Machine-learning estimates, not calculations

| Compound | Space group | System | Theory | Remark | Result |
|---|---|---|---|---|---|
| GaP | - | W(i) in charge state 0, zinc-blende | ML-estimated HSE06 | - | long-range migration barrier 1.45 eV |
| hexagonal La2O3 | - | mobile interstitial Ni in the +1 charge state | surrogate r2SCAN | - | migration barrier 0.74 eV |
| MgO | Fm-3m | Ge substituting for Mg next to the Co interstitial | ML-estimated HSE06 | - | fixed-charge binding energy (q = -1) 1.56 eV |
| α-Al2O3 | R-3c | Sn at a site normally held by Al adjacent to C on the Al sublattice | ML-estimated HSE06 | - | binding energy for E_F pinned at the valence band's top -0.48 eV |
| monoclinic ZrO2 | - | Ba on Zr's site next to interstitial Cu | ML-estimated HSE06 | - | binding energy (positive if they attract) (Ba_Zr(-2) + Cu_i(+2) → Ba_Zr–Cu_i(0)) 1.02 eV |
| tetragonal SrTiO3 | - | nearest-neighbour configuration of the Sc-on-Sr substitution and substitutional Ta on the Ti site | estimated HSE06 | - | binding energy evaluated at the conduction band's bottom -0.09 eV |
| rhombohedral LaAlO3 | - | one W atom in place of a host Al atom in the first coordination shell of an empty La lattice site | estimated HSE06 | shallow levels aren't counted | 0/-1 level, VBM-referenced 3.41 eV |
| C-type Y2O3 | - | I on O's site next to Sn on Y's site | ML-estimated HSE06 | shallow levels aren't counted | 0/-2 thermodynamic level (from VBM) 4.87 eV |
| hafnon (HfSiO4) | - | Lu_Hf-Ti_Si pair | surrogate HSE06 | shallow levels aren't counted | transition level above valence band (-1/-2) 5.16 eV |
| cubic BN | - | nearest-neighbor pair of a nickel interstitial and interstitial cobalt | estimated HSE06 | - | binding energy (attraction positive) for Co_i(0) + Ni_i(0) → Co_i–Ni_i(0) 1.36 eV |
| wurtzite AlN | - | nearest-neighbor pair of In in place of one Al atom and substitutional Hf on the Al sublattice | surrogate HSE06 | - | binding energy for Hf_Al(0) + In_Al(0) → Hf_Al–In_Al(0) 0.14 eV |
| monoclinic HfO2 | - | complex of a Mg atom occupying a Hf site and P substituting for Hf | surrogate HSE06 | shallow levels aren't counted | -1/-3 ionization level above the VBM 4.46 eV |
| crystalline InGaZnO4, with Ga and Zn ordered in rows | - | complex of substitutional Ag on the In site and Ti on the In sublattice at nearest-neighbour separation | surrogate HSE06 | shallow levels aren't counted | E(+1/0) − E_VBM 0.43 eV |
| rutile TiO2 | - | interstitial K as a nearest neighbour of interstitial Cl | ML-HSE06 | shallow levels aren't counted | charge transition level (+2/+1) below the conduction band minimum 1.3 eV |
| SiC | F-43m | interstitially diffusing Ta, q = +2, 3C | surrogate HSE06 | - | migration barrier 1.85 eV |
| cubic Sc2O3 | Ia-3 | Nb substituting for Sc next to the Y_Sc substitutional defect | ML-HSE06 | - | binding energy for Nb_Sc(+1) + Y_Sc(0) → Nb_Sc–Y_Sc(+1) 0.14 eV |